The numbers that follow are not calculations or measurements: all are machine-learned estimates of what the specified method would give. Some random noise has been added.

Property: bulk-to-interface segregation energy; system: N at a site normally held by Ge at the interface that Ge(001) forms with NiSi (MnP type) (remark: an idealized interface); estimated r2SCAN value: -1.67 eV.
Our estimated HSE06 estimate of the interstitial trapping energy for the complex formed when the H_i defect joins the Sb3V complex in Si (remark: all defects neutral) is about 2.5 eV.
Here the complex binding energy (sum of the two neutral formation energies minus that of the neutral pair) for a pair of adjacent defects in monolayer WSe2 comprising S occupying one Se site and substitutional C on the Se site is given by estimated HSE06 as 0.6 eV.
Estimated r2SCAN puts the interfacial work of separation for Tl(0001) on Zr-ended 211 MAX-type Zr2SnC(0001) with N at 8.7 atoms per nm² trapped beneath the film (remark: not checked against measurements) at 0.37 J/m².
Density functional theory with estimated r2SCAN+rVV10 puts the film-substrate work of separation (including relaxation, with the impurity remaining on the surface where it is more stable) for Sn(100)/MnP-type PtSi(111) with F at a coverage of 0.93 ML between film and substrate (remark: this method has passed no lab check, and failed one on pairs that react) at 0.54 J/m².
Note that the estimated r2SCAN segregation energy for an interstitial C atom where HfGe2 meets Si(001) (remark: an idealized interface) is about -2.4 eV.
For Hf at an interstitial site directly beside the N monovacancy in BN (P63/mmc), we find the estimated HSE06 neutral-pair binding energy (positive when the pair is more stable than its separate neutral parts) to be 3.5 eV.
System: the Ir(111)/PtCoO2(11-20) (delafossite structure) stack with Mn at a coverage of 3/4 ML between the layers (remark: this method has passed no lab check, and failed one on pairs that react); functional: estimated r2SCAN+rVV10; interfacial work of separation (both surfaces relaxed, impurity retained by the one that binds it more strongly): about 4.4 J/m².
For reference, the estimated r2SCAN segregation energy per atom (most stable interface position minus a position inside the semiconductor) for interstitial Mo at the buried interface of SrGe-covered Si(110) (remark: an idealized interface) is about -1.3 eV.
For the pair binding energy (energy of the isolated neutral defects minus that of the neutral pair) of the first-neighbour pair formed by Cd at a site normally held by Zn and a single N interstitial in ZnO, estimated HSE06 yields 0.50 eV.
Going by estimated r2SCAN, the interface segregation energy (referenced to the dopant inside the semiconductor, negative if the best interface site attracts it) for an interstitial B atom located at the Si(111)/Hf5Si3 boundary (remark: an idealized interface) should be -2.4 eV.
For an interstitial O atom at the boundary between Si(111) and a film of Mo3Ge (remark: an idealized interface), the dopant segregation energy (positive if the dopant prefers the semiconductor interior to every interface site) at the estimated r2SCAN level of theory is -0.22 eV.
